Estimated by a model fitted to DFT

{"formula": "GaSb", "sg": "F-43m", "case": "interstitially diffusing Mn with charge +2, zinc-blende", "xc": "surrogate r2SCAN", "activation energy for migration [eV]": 0.55}
{"formula": "zinc-blende ZnS", "case": "As interstitial carrying total charge +1", "xc": "ML-predicted HSE06", "migration enthalpy [eV]": 0.88}